crystal & space group & system & functional & remark & result \\
\hline
nickel monoaluminide (110)/B-terminated vanadium diboride (0001) stack & - & - & ML-r2SCAN+rVV10 & this method failed a lab check & work of separation 3.5 J/m² \\
AlP$_{3}$C$_{3}$N(010) surface & No. 25 & - & ML-r2SCAN & - & surface energy 1.1 J/m2 \\
ordered W$_{0.5}$Mo$_{0.5}$S$_{2}$ & No. 38 & S$_{\mathrm{i}}$, under the most favorable growth conditions for the defect & ML-r2SCAN+rVV10 with HSE06 band edges & further charges may be stable & formation energy with Fermi level in mid gap 3.0 eV \\
Mg$_{2}$CuSb$_{3}$Ir$_{6}$ & No. 139 & - & ML-r2SCAN & - & bulk modulus 184 GPa \\
AuHfTe$_{2}$ (gold hafnium telluride) & No. 38 & - & ML-r2SCAN+rVV10 & - & estimated band gap 0.0 eV \\
intermetallic Sr$_{6}$In$_{5}$Ga & No. 65 & - & ML-r2SCAN & - & estimated band gap 0.0 eV \\
Al$_{3}$Si$_{4}$Sb$_{3}$ & No. 5 & temp. 300 K & ML-r2SCAN+rVV10 & - & isotopically pure lattice thermal conductivity 24 W/(m K) \\
Tl$_{3}$AlO$_{3}$ (thallium aluminum oxide) & No. 11 & F$_{\mathrm{O}}$, under the most favorable growth conditions for the defect & ML-r2SCAN+rVV10 with HSE06 band edges & further charges may be stable & formation energy with Fermi level in mid gap 0.3 eV \\